Estimates, from a fitted model

For each compound: ML-estimated Debye temperature [kelvins]; ML-estimated formation enthalpy [eV per atom]; ML-estimated thermal conductivity [W/(m K)]; ML-estimated melting point [kelvin]
HVGe2O6 | 463 -1.97 4.59 1400
KRbTe3Zr (space group Pnma) | 137 -1.19 0.66 1100
Mn0.85Mg0.15AlCu2 (space group Fm-3m) | 354 -0.18 37.9 1200
Ba3Rh7O15 | 345 -1.54 3.61 1600
SrGe4 | 267 -0.30 9.3 930
HoV4As12 | 391 -0.46 2.52 1500
Sr2Al3(AsO)2 | 333 -1.80 3.39 1700
ZrCu0.05Te2.25O0.75 | 188 -1.39 5.2 1300
Mn3.2Sn0.8 | 311 -0.05 4.65 1300
YRuIn3 | 251 -0.45 18.2 1400
CuIr2Te3.8S0.2 | 159 -0.27 3.04 1200
HoZr0.95Hf0.05Si | 311 -0.76 10.9 2200
Co8CSe8 | 264 -0.28 1.94 1100
LaAl0.24Ni4.76 | 371 -0.28 27.1 1600
SrCr2Ni2 | 268 0.03 6.9 1300
Tm3Co4Si4 | 392 -0.76 14.3 1800
Ir0.91Se1.92S0.08 (space group Pa-3) | 250 -0.39 3.95 1500
HoZr2Si | 302 -0.64 12.4 1900
Mg0.9Y0.1Cl2.32 | 270 -2.19 1.65 860
LaNi2P1.76Ge0.24 | 411 -1.00 12.0 1800
CoP4 (cobalt tetraphosphide) | 628 -0.41 19.3 1400
Ni4Sb6.8Sn5.2 | 252 -0.22 25.9 940
Gd0.21Sc0.79 | 272 -0.14 10.0 1600
V0.36Ta0.64 | 258 -0.04 17.6 2500